| formula | functional | valence band offset ΔEv (positive if lower in AgLaOS) [eV] |
|---|---|---|
| P63/mmc LiO(10-10) on P4/nmm AgLaOS(001) | ML-r2SCAN+rVV10 with HSE06 band edges | -1.00 |